Rough figures, taken from calculations and perturbed at random

Within approximate HSE06, germanium replacing an aluminum atom in corundum (Al2O3) is found to have an energy of the +1/-1 transition below the conduction band bottom of 2.44 eV.
Al in place of one Sc atom next to the O vacancy in cubic Sc2O3 was studied in approximate HSE06, where its +2/+1 transition level relative to the CBM (downward) equals 1.72 eV.
The Be_Al-Ca_Al complex in wurtzite AlN (P63mc) was studied in approximate HSE06 (remark: the host may rearrange around Be_Al–Ca_Al(+1)), where its ε(+1/0) measured down from the conduction band edge equals 5.19 eV.
Al on Y's site in cubic Y2O3 was studied in approximate HSE06, where its transition level below conduction band (+2/+1) equals 4.72 eV.
Within approximate HSE06, the F_O-V_Si complex in zircon, ZrSiO4 (remark: F_O–v_Si can rearrange into a lower defect) is found to have a ε(0/-3) measured down from the conduction band edge of 3.67 eV.